Formula; Symmetry; System; Functional; Remark; Result
amorphous Sn-Sb-Ge (41 at.% Sb and 10 at.% Ge, balance Sn); -; -; ML-r2SCAN+rVV10; a learned potential made the glass; Young's modulus of elasticity 41.8 GPa
monolayer GeS supported on CoSi2 (110); -; -; ML-r2SCAN+rVV10 with HSE06 band edges; this method failed a lab check; Schottky barrier to the conduction band 1.23 eV
TlSeO3(10-2); P2_1/c, #14; -; ML-DFT (r2SCAN); -; surface energy 0.18 J/m^2
F-43m BN(110) on I-42d CuGaS2(101); -; -; ML-r2SCAN+rVV10 with HSE06 band edges; -; valence band offset ΔE_v (positive if lower in CuGaS2) -2.04 eV
KxAg1−xNbO3 (x = 0.5)/NaSbO3 heterostructure, pseudomorphic on Ba0.5Sr0.5TiO3(001); -; -; an ML model of a dielectric-dependent hybrid + spin-orbit coupling; this method failed a lab check; valence band offset ΔE_v (positive if lower in NaSbO3) 1.02 eV
Sn2MgP2; P-3m1, #164; -; ML-r2SCAN+rVV10; -; ħω_p 2.67 eV
ZrPtPb; F-43m; temperature: 300; ML-DFT (r2SCAN); -; direction-averaged phonon thermal conductivity of the isotopically pure crystal at 300 K from the Boltzmann transport equation with r2SCAN 12.2 W/(m·K)
Sb3Hf/a-ZrO2 interface; -; -; ML-DFT (r2SCAN); a learned potential made the glass; work of adhesion W_ad for rigid separation 1.21 J/m^2